According to ML-r2SCAN+U, Tl₂UCl₆ (P3̄m1, trigonal) has a minimum phonon thermal conductivity of 0.259 W m-1 K-1.
At the ML-DD-RSH-CAM level, oxygen on the antimony site in Sr₅Sb₄ (Cmce, orthorhombic) (remark: further charges may be stable) shows a (0/-) charge transition level below the CBM of 0.35 eV.
At the ML-DFT (r2SCAN) level, Zr₆MnSi₂ (P6̄2m, hexagonal) shows a B/G ratio of 2.01.
At the ML-HSE06 with spin–orbit coupling level, a Si/Zn₀.₆₈₇₅Mg₀.₃₁₂₅S₀.₁₈₇₅Se₀.₈₁₂₅ heterostructure grown on AlAs₀.₉₃₇₅Sb₀.₀₆₂₅(001) shows an estimated bandgap of Si of 0.70 eV.
According to ML-DFT (r2SCAN), Cs₃RbZn₄Po₂O₁₂ (Fdd2, orthorhombic) has an E_coh (SOC) of 3.38 eV per atom.
At the ML-r2SCAN+rVV10 level, Ca2As3 (Pnna) shows a resistivity–mean free path product along the best axis of 18.3 ×10⁻¹⁶ Ω m².
According to ML-DFT (r2SCAN), Ba₁₀Ga₂₀Ni₂Ir₃Rh₅ (P4/mmm, tetragonal) has a reflectivity (633 nm) of 49.5 %.
According to ML-DFT (r2SCAN), Sr₂Ga₂Sn (Cmmm, orthorhombic) has a maximum plasma frequency of 5.45 eV.